The following values are all machine-learning estimates of the named functional's results, rather than calculations or measurements. Some random noise has been added.

Based on ML-HSE06, the pair binding strength (energy by which the neutral pair lies below its separate neutral constituents) for substitutional Ru next to the S-on-Si substitution in silicon is estimated at 2.0 eV.
Next is CaF2 with vanadium at an interstitial site sitting right next to one Pd atom in an interstitial position, where ML-HSE06 puts the binding energy (neutral pair relative to its separate neutral parts, positive if bound) at 0.9 eV.
The ML-HSE06 data give the binding energy (energy released when two neutral defects form a neutral pair) for the nearest-neighbour pair of La substituting for Si and the B_Si substitutional defect in SiGe, ordered as zinc blende (the real alloy is random) as about 0.5 eV.
Note that the ML-HSE06 pair binding energy (neutral charge states, negative if unbound) for substitutional P on the Hf site and the N-on-O substitution in adjacent positions in the HfO2 (P21/c) lattice is 4.84 eV.
The table lists the ML-r2SCAN relaxed adhesion energy (work per area to split the interface, minimized over which surface keeps the impurity) for the CoAl(110)/rock salt-type MgO(001) junction incorporating O at 3.8 atoms per nm² (remark: not checked against measurements) as 0.5 J/m².
Entry for a single F atom replacing S immediately neighbouring a vacancy on the S sublattice in bulk 2H-MoS2: ML-HSE06 pairing energy (isolated neutral defects minus neutral pair, positive if bound) = 0.9 eV.
We consider Zn(0001) in contact with MoSi2(110) (molybdenum disilicide structure) across an interface containing an amount of Ti equivalent to 3/4 ML (remark: this method has passed no lab check, and failed one on pairs that react), for which the ML-r2SCAN+rVV10 work of adhesion (energy per area to part the interface into relaxed surfaces, leaving the impurity where the energy is lower) is 3.3 J/m².
At the ML-HSE06 level, the complex binding energy (sum of the two neutral formation energies minus that of the neutral pair) for the Ge vacancy and Fe at an interstitial site on neighbouring sites in SiGe is 3.73 eV.
The entry for a defect pair in Y2O3 (Ia-3) with the O vacancy next to an extra W atom between lattice sites records the ML-HSE06 pairing energy (isolated neutral defects minus neutral pair, positive if bound) as about 1.8 eV.
According to ML-HSE06, the association energy (energy released on pairing, with all species neutral) for an extra Sc atom between lattice sites and interstitial Ni side by side in silicon equals about 1.0 eV.
